# Approximate values from a learned model (not calculations)

Crystal  Space group  Case  Method  Remark  Result
ErHf₆Al₄Fe₂₉  Imm2  -  ML-r²SCAN  -  modulus of elasticity in shear 84 GPa
amorphous Sn40W37Ge23 oxide  -  -  ML-r²SCAN+rVV10  a learned potential made the glass  per-atom formation energy -1.90 eV/atom
PbBi₂Te₄ bilayer  -  -  ML-r²SCAN+rVV10  this method failed a lab check  interfacial work of separation 0.307 J m-2
bcc W (110) on top of cubic RuAl (111)  -  -  ML-r²SCAN+rVV10  this method failed a lab check  separation work 5.61 J m-2
β-Al₀.₅In₀.₂₅Ga₁.₂₅O₃/β-(Al₀.₇₅In₀.₂₅)₂O₃ interface, coherently strained to (−201)-oriented β-In₀.₂₅Ga₁.₇₅O₃  -  -  an ML model of a dielectric-dependent hybrid with spin–orbit coupling  this method failed a lab check  band offset CBM(β-Al₁.₅In₀.₅O₃) − CBM(β-Al₀.₅In₀.₂₅Ga₁.₂₅O₃) 0.75 eV
FeTcPd  P-62c  -  ML-r²SCAN  -  formation enthalpy 0.04 eV/atom
Y₂Mg₃₁Sc₅Ag₃Pt₃  P6₃/mmc  -  ML-r²SCAN  -  estimated bandgap 0.00 eV
Cr  P63/mmc  dilute Zr solute  ML-r²SCAN  -  heat of solution ΔH_sol from the pure element 1.39 eV
Zr3S  Pmmn  (001) surface  an ML model of the study of adsorption in HSE06 (starting from r²SCAN's structures)  -  ΔE_ads(NH₃) at the HSE06 level -1.29 eV
InGaGe₂Te  Imma  -  ML-r²SCAN+rVV10  -  estimated bandgap 0.00 eV
C₆H₄Cl₂As₂NiS  Pmma  -  ML-r²SCAN+rVV10  -  effective hole mass 2.02 m_e
InP/amorphous Al₀.₈Tb₀.₂O₀.₉₁N₀.₃₉ interface  -  -  ML-r²SCAN with hybrid band edges  a learned potential made the glass; this method failed a lab check; 4f levels left out  conduction-band offset ΔEc (Al₀.₈Tb₀.₂O₀.₉₁N₀.₃₉ minus InP) 2.37 eV
monolayer ZrNCl on Pd(100)  -  -  ML-r²SCAN+rVV10  -  work of adhesion W_adh for rigid separation 0.57 J m-2
CaMgSi  Pnma  Li on Mg's site  ML-HSE  further charges may be stable  acceptor ionization energy (0/-1) 0.00 eV
MgTa₂In₂F₁₄  Pc  Va_Ta  ML-HSE  further charges may be stable  acceptor ionization energy (0/-1) 1.29 eV
a-Si–Al–Zn–O (16.9 at.% Si, 16.1 at.% Al, 4.5 at.% Zn and 62.5 at.% O)  -  -  ML-r²SCAN+rVV10  a learned potential made the glass  per-atom formation energy -2.92 eV/atom
Ac₃CeTh₂Pa₃O₁₈  P2₁/c  -  ML-r²SCAN  without LO-TO splitting  top zone-centre optical mode 661 cm⁻¹
Li₂BaSi(101)  Pmmn  -  an ML model of the study of adsorption in HSE06 (starting from r²SCAN's structures)  -  Ead of H using HSE06 -0.51 eV
Ba₃As₂O(120)  Pbam  from the bulk band edges  ML-r²SCAN+rVV10  -  ionization potential (IP) 2.70 eV
film of Co (0001) on V₂O₅ (001)  -  -  ML-r²SCAN+rVV10 with HSE06 band edges  -  electron injection barrier 0.46 eV
Sr10Ga15Cu6Pd4  P63  (11-20) surface  ML-r²SCAN  -  surface formation energy 0.84 J m-2
Fe  P6₃/mmc  single aluminum impurity atom  ML-r²SCAN  -  heat of solution ΔH_sol from the pure element -0.70 eV
GaAs(11-26)  R-3m  -  ML-r²SCAN+rVV10  -  surface formation energy 0.76 J m-2
Cr2O2  P-62m  Cl on O's site, in the growth that favours it most  ML-r²SCAN+rVV10 with HSE06 band edges  further charges may be stable  formation energy ΔEf with the Fermi level at the center of the bandgap 2.60 eV